Crystal & Space group & Method & Result \\
\hline
In3Ni2Mg2 & C2/m, #12 & ML-r2SCAN & absorption cross section per particle volume (C_abs/V) for a small sphere immersed in water, 400 to 700 nm 13 μm²/μm³ \\
W2CrRbO8 & P2/c, #13 & ML-r2SCAN+U and HSE06 & optical polarizability 19 Å³ per formula unit \\